Estimated by a model fitted to DFT

- HfO2 in Pca21, Si on Hf's site next to interstitial Fe: ML-predicted hybrid DFT (HSE06) binding energy (positive if they attract) (Si_Hf(0) + Fe_i(+3) → Si_Hf–Fe_i(+3)) 1.42 eV
- O2Zr in #14, migration of the cobalt interstitial, monoclinic, charge state +1: ML-estimated hybrid DFT (HSE06) migration barrier 2.82 eV